Estimated by a model fitted to DFT

Task: estimate the ML-estimated r2SCAN+rVV10 result for the HfB2(0001) (P6/mmm)/Nb(110) (Im-3m) interface.
Answer: work per unit area to separate the interface into two free surfaces 6.73 J/m²

Q: What does ML-estimated r2SCAN+rVV10 give for the Ac(100) (Fm-3m)/Zr3Te(100) (I-4) interface?
A: The work per unit area to separate the interface into two free surfaces is 2.16 J/m².